Estimated by a model fitted to DFT

Within ML-predicted hybrid DFT (HSE06), Ga on Zr's site next to Ta on Zr's site in HfZrO4 (Pc) (an ordered alloy) is found to have a binding energy E<sub>b</sub> (isolated defects minus complex) for neutral defects of 4.15 eV.